## HfS3(001)/SnS2(0001)
ML-r2SCAN+rVV10 with HSE06 band edges results
conduction-band offset (HfS3 minus SnS2): 0.4 eV

## RuSi5Sr (P4/mmm)
ML-r2SCAN results
density of states at the Fermi level: 0.31 per eV per atom